Machine-learning estimates (not first-principles results)

## CoIr₂Y₅ (I4/mcm)
ML-r2SCAN meta-GGA results
formation enthalpy with spin-orbit coupling: -0.5 eV per atom

## PdRu₂Y₄ (R-3m)
ML-r2SCAN meta-GGA results
formation enthalpy with spin-orbit coupling: -0.5 eV per atom

## HfAg₄Se₄ (P-1)
ML-r²SCAN+rVV10 results
formation enthalpy with spin-orbit coupling: -0.5 eV per atom

## ReNi3 (Cmmm)
ML-r2SCAN meta-GGA results
formation enthalpy with spin-orbit coupling: 0.1 eV per atom